Compound; Symmetry; System; Theory; Remark; Result
bilayer TaIrTe4; -; -; ML-r2SCAN+rVV10; this method failed a lab check; work of separation 0.353 J/m²
monoclinic ZrO2(11-1)/cubic ZrO2(111) interface; -; -; ML-r2SCAN+rVV10 with HSE06 band edges; -; valence offset (film less substrate) -0.01 eV
amorphous Sn44As25Zr17Zn14 oxide; -; -; ML-r2SCAN+rVV10; a learned potential made the glass; Young's modulus 105 GPa
tetragonal Sc3Ti8Au3N9; P-42m; -; ML-PBEsol; -; shear modulus 104 GPa
monoclinic Co2Ge2O7; C2/c; Fe interstitial (Fe_i), in the growth regime where the defect forms most readily; ML-r2SCAN with HSE06 band edges; further charges may be stable; formation energy with Fermi level in mid gap 1.02 eV
trigonal Co3Cu3C; P31m; (10-11) face; ML-PBEsol; -; surface energy 2.14 J/m2
monolayer PtTe2 contacted by Y(10-10); -; -; ML-r2SCAN+rVV10; -; unrelaxed work of separation 2.87 J/m²
triclinic C9H12N4O4S; P-1; (131) face; ML-r2SCAN+rVV10; -; ionization energy 5.76 eV
orthorhombic NaInSb4; F222; -; ML-evGW0; -; predicted band gap 0.97 eV
SrSnO3/CaTiO3 heterojunction, (001) orientation, at the in-plane lattice constant of La0.5Y0.5ScO3; -; -; an ML model of a dielectric-dependent hybrid + spin-orbit coupling; this method failed a lab check; electron barrier from the first layer into the second 0.02 eV
orthorhombic MgZn3Te4; Pmn21; -; ML-r2SCAN+rVV10; without LO-TO splitting; top optical phonon 261 cm-1
tetragonal AlGa2; I4/mcm; -; ML-PBEsol; -; phonon-limited resistivity at 300 K 7.5 μΩ cm
orthorhombic Cu3Al(001) on cubic GeTe(100); -; -; ML-r2SCAN+rVV10; this method failed a lab check; work of separation 1.25 J/m²
LaCu10Mg; I4mm; -; ML-r2SCAN; -; predicted band gap 0.00 eV
a-GeO2-In2O3-SnO2 (molar ratio 47.6:19:33.3); -; -; ML-r2SCAN with HSE06's shift; "a learned potential made the glass; this method failed a lab check"; predicted Tauc gap 2.68 eV
triclinic AlH15C8NO; P-1; -; ML-r2SCAN+rVV10; -; hole mass 6.6 m_e
trigonal O2AuTe6; P-31m; -; ML-optB86b-vdW; -; energy of formation -0.23 eV/atom
amorphous Al2O3 with a crystalline W3VN4 overlayer, with 2 O/nm² at the interface; -; -; ML-r2SCAN; a learned potential made the glass; unrelaxed work of separation 2.44 J/m²
tetragonal Be4SnSe5; I4; -; ML-r2SCAN; without LO-TO splitting; top optical phonon 571 cm-1
rhombohedral Y2Al3Ge; R-3m; -; ML-r2SCAN; without LO-TO splitting; top optical phonon 344 cm-1
amorphous La62Zr17Hf11Ti10 oxide; -; -; ML-r2SCAN+rVV10; a learned potential made the glass; density 6.29 g/cm³
Hf2Si on top of diamond(001); -; -; ML-r2SCAN; -; interface energy 3.58 J/m²
TiH2 on AlAs(001); -; -; ML-r2SCAN; -; interface energy 1.06 J/m²
rhombohedral Ta3Nb3Pt2; R32; -; ML-r2SCAN; -; predicted band gap 0.00 eV